Machine-learning estimates, not calculations

Compound & Theory & Remark & Interfacial work of separation [J/m2] \\
\hline
corundum-structured In2O3 (01−12) with a Tl (0001) overlayer & surrogate r2SCAN+rVV10 & this method failed a lab check: a work of adhesion's change between two substrates & 0.92 \\
Ba2SnO4 (001) deposited on ZnRh2O4 (100) & surrogate r2SCAN+rVV10 & - & 1.7 \\
LiC (011) deposited on MgI2 (01-11) & surrogate r2SCAN+rVV10 & - & 0.34 \\
TaSi2 (0001) deposited on Mo3B2 (110) & surrogate r2SCAN+rVV10 & - & 4.87 \\